Within ML-r²SCAN+rVV10 with HSE06 band edges, I4$_{1}$md NbP(101)/F$\bar{4}$3m ZnTe(100) (remark: this method failed a lab check) is found to have a Schottky barrier to the conduction band of 1.31 eV. single-layer α-In$_{2}$Se$_{3}$ (tetrahedral In down) on an In(001) electrode was studied in ML-r²SCAN+rVV10 with HSE06 band edges (remark: this method failed a lab check), where its Schottky barrier to the conduction band equals 0.15 eV.